{"formula": "ZrSi2O6", "sg": "C2/c", "xc": "ML-r2SCAN", "me* [m0]": 8}
{"formula": "BaCa2As2S6", "sg": "Cc", "xc": "ML-r2SCAN, over all directions", "me* [m0]": 1.6}
{"formula": "calcium dysprosium ruthenium oxide Ca2DyRuO6", "sg": "C2/m", "xc": "ML-r2SCAN+rVV10", "me* [m0]": 1.0}
{"formula": "LaMnCl3F3", "sg": "P21/m", "xc": "ML-r2SCAN+U", "me* [m0]": 6}
{"formula": "Tm2PbS3O", "sg": "P-1", "xc": "ML-r2SCAN", "me* [m0]": 0.9}
{"formula": "Cs7O2I2Cl", "sg": "I4/mmm", "xc": "ML-r2SCAN+rVV10", "me* [m0]": 0.4}
{"formula": "calcium silver iodide Ca2AgI5", "sg": "C2/m", "xc": "ML-r2SCAN", "me* [m0]": 0.7}
{"formula": "titanium niobium oxide TiNb3O6", "sg": "P6322", "xc": "ML-r2SCAN+U", "me* [m0]": 4}
{"formula": "Mg2CaCr2O6", "sg": "I4/mmm", "xc": "ML-r2SCAN+U", "me* [m0]": 1.1}
{"formula": "Fe24H22F2N4O6", "sg": "P-1", "xc": "ML-r2SCAN+rVV10", "me* [m0]": 3}
{"formula": "cesium beryllium tin arsenide Cs3BeSnAs5", "sg": "Pcca", "xc": "ML-r2SCAN+rVV10", "me* [m0]": 0.7}
{"formula": "Ac6La2Br9N4Cl3", "sg": "P-1", "xc": "ML-r2SCAN+rVV10", "me* [m0]": 2.4}